Neural-network predictions for materials that may not exist

ML-r2SCAN+rVV10 with HSE06 band edges run on Ca (111)/BeAl2O4 (100) (olivine structure) interface finished: n-type barrier height = 3.52 eV
ML-r2SCAN+U run on rhombohedral SrNi3Si4O12 (space group R32, no. 155) (remark: without LO-TO splitting) finished: highest optical phonon frequency at Γ = 1079 cm⁻¹
ML-r2SCAN+rVV10 run on Y4Mg2Cu2SiS11 (space group Cc) finished: shear modulus = 35.1 GPa
ML-r²SCAN run on orthorhombic MnCaOSe (space group Cmc21, no. 36), temperature: 300 finished: κL (avg., isotopically pure, 300 K, r2SCAN-BTE) = 4.1 W/mK
ML-r2SCAN with HSE06 band edges run on NbCrN on In2AsP(110) (remark: this method failed a lab check) finished: n-type barrier height = -0.15 eV
ML-r2SCAN with HSE06's shift run on amorphous Zn54W25Ga13As8 oxide (remark: a learned potential made the glass; this method failed a lab check) finished: estimated Tauc gap energy ET = 4.01 eV
an ML model of a learned potential run on amorphous Si91Y9 oxynitride with 16% N finished: density (d) = 2.62 g/cm3
ML-r2SCAN+D3 run on a-Si41Ge34Se25 (remark: a learned potential made the glass) finished: formation energy per atom (ΔEf) = -0.15 eV/atom
ML-HSE06 + spin-orbit coupling run on Hg0.0625Cd0.9375Te/Cd0.5625Mg0.4375Te on CdTe(001) (remark: this method failed a lab check) finished: CBO (second layer − the first layer) = 0.50 eV
ML-r²SCAN run on Fe6Zn7Al16 (space group Fm-3m), neutral Fe vacancy, Fe-rich finished: ΔEf = 0.70 eV
ML-r2SCAN+rVV10 run on trigonal CuBTe2 (space group P31c, no. 159), temperature: 300 finished: κL (avg., isotopically pure, 300 K, r2SCAN-BTE) = 8.2 W/mK
ML-r2SCAN with HSE06 band edges run on YGa/diamond (110) (remark: this method failed a lab check) finished: n-type barrier height = 4.18 eV
ML-r²SCAN run on hexagonal GaAl3Ca24N20 (space group P63/mcm, no. 193) finished: static dielectric constant ε0 = 15.2
ML-r²SCAN run on a-SiO2/a-HfO2 interface with AlO_x interlayer (remark: a learned potential made the glass; this method failed a lab check; the HfO2 is largely crystalline) finished: Vt shift = 0.200 V
ML-HSE run on C8H24F6O7NiP (space group P-1), (1-10) surface, from the bulk band edges finished: E_vac − E_VBM = 6.64 eV
ML-r2SCAN+rVV10 with HSE06 band edges run on tetragonal AlMg2AgS4 (space group I-42m, no. 121), Al on the Mg site (remark: further charges may be stable) finished: acceptor ionization energy (0/−) = 3.47 eV